Every entry in this file is a machine-learned estimate of what the listed functional would return, not a calculated or measured result. Some random noise has been added.

In the case of a single Mo atom replacing B in the first coordination shell of Br substituting for N in cubic BN (remark: all defects neutral), the defect-pair binding energy from ML-estimated HSE06 is about 0.0 eV.
This section concerns Pt(111)/TiSi-ended Mn5Si3-type Ti5Si3(0001) with 4.2 atoms/nm² of N between film and substrate (remark: this method has passed no lab check, and failed one on pairs that react), whose relaxed work of separation (cost per unit area of detaching the film, with the impurity on the more favourable face) in ML-estimated r2SCAN+rVV10 is 4.5 J/m2.
Here the neutral-state binding energy for substitutional Fe on the Si site and the Cl_i defect side by side in silicon is given by ML-estimated HSE06 as about 1.50 eV.
For a defect pair in θ-Al2O3 with a vacant O site next to a single Cu interstitial (remark: all defects neutral), the pair binding energy expected from ML-estimated HSE06 is 3.7 eV.
Evaluating the binding energy (separated minus paired, all defects neutral) for the Sb_S substitutional defect immediately neighbouring Sc substituting for Zn in zinc-blende ZnS with ML-estimated HSE06 gives 2.6 eV.
With the ML-estimated HSE06 functional, the neutral complex binding energy for As on the N sublattice directly beside a single B interstitial in AlN works out to about 0.90 eV.
Entry for a single Zn atom replacing Si in the first coordination shell of Au on a host lattice site in silicon: ML-estimated HSE06 binding energy (separated minus paired, all defects neutral) = about 1.1 eV.
Method: ML-estimated r2SCAN; property: segregation energy (final minus initial energy as the dopant leaves the semiconductor interior for the best interface site); structure: an extra S atom between lattice sites at the interface that SiGe(001) forms with YCu2 (remark: an idealized interface); value: -4.93 eV.
